Properties predicted by machine learning:

We ran ML-r²SCAN on ScRu on Si(111) and found that its interface energy is -0.7 J/m².
When Cd on GaN(10-10) is calculated with ML-r²SCAN, the interface energy is 1.4 J/m².
We ran ML-r²SCAN on NbSn2 on GaN(10-10) and found that its interface energy is 1.4 J/m².
We ran ML-r²SCAN on Pt3Ga on c-BN(001) and found that its interface energy is 4.2 J/m².
We ran ML-r²SCAN on a ZrIr2 contact on β-Ga2O3(100) and found that its interface energy is -0.5 J/m².
We ran ML-r²SCAN on a Nb contact on diamond(111) and found that its interface energy is 2.6 J/m².
We ran ML-r²SCAN on a ScNiSi contact on AlGaN2(000-1) and found that its interface energy is 0.4 J/m².
When a Pt3In contact on H-terminated diamond(110) is calculated with ML-r²SCAN, the interface energy is 0.4 J/m².